| formula | symmetry | system | method | remark | result |
|---|---|---|---|---|---|
| non-crystalline 87.6TiO2·12.4Al2O3 | - | - | ML-r2SCAN with HSE06's shift | a learned potential made the glass; this method failed a lab check | predicted Tauc bandgap Eg 4.06 eV |
| interface of ZnSe0.6875Te0.3125 with In0.1875Al0.8125As0.75Sb0.25, coherently strained to (001)-oriented GaAs | - | - | ML-HSE06 with spin–orbit coupling | this method failed a lab check | CBM of In0.1875Al0.8125As0.75Sb0.25 relative to ZnSe0.6875Te0.3125 -0.03 eV |
| KLi2As | #59 | (100) surface | ML-r²SCAN | - | ionization potential (IP) 2.62 eV |
| Be2Sn3O8 | #15 | - | ML-r²SCAN | - | εs 9.7 |
| Cu2Si4O11 | #9 | - | ML-r2SCAN+U | - | formation enthalpy -2.28 eV per atom |
| yttrium mononitride | #225 | neutral vacancy on the nitrogen sublattice, N-rich | ML-r²SCAN | - | formation energy E_f 3.11 eV |
| BaCa2Si2O7 | #62 | - | ML-r2SCAN, quasi-harmonic to first order | - | mean linear thermal expansion coefficient at 300 K from r2SCAN 12.4 10⁻⁶/K |
| K3Ta7O19 | #176 | - | ML-r²SCAN | - | formation enthalpy -3.03 eV per atom |
| Fe21B2O6 | #59 | - | ML-r2SCAN+rVV10 | - | incompressibility 181 GPa |
| wolfram | - | Rh at infinite dilution | ML-r²SCAN | - | solution energy relative to the elemental solute 0.97 eV |
| ReRuB4 | #44 | - | ML-PBEsol | - | predicted bandgap energy 0.00 eV |
| DyPtGe | #189 | - | ML-r²SCAN | - | formation enthalpy -1.20 eV per atom |
| silicon covered by a-Y0.8La0.2O1.5 | - | - | ML-r2SCAN with hybrid band edges | a learned potential made the glass; this method failed a lab check | electron barrier height 1.67 eV |
| film of VIr3 on zinc sulfide (001) | - | - | ML-r²SCAN | - | areal energy density of the interface 1.71 J/m^2 |
| Ca2Nb2O7 | C2/m | (10-2) surface | ML-PBEsol | - | ionization potential (IP) 6.84 eV |
| Rb4Ba2Hf3TiO12 | Cc | O vacancy | ML-DD-RSH-CAM | further charges may be stable | transition level ε(+1/0) measured from the VBM 5.04 eV |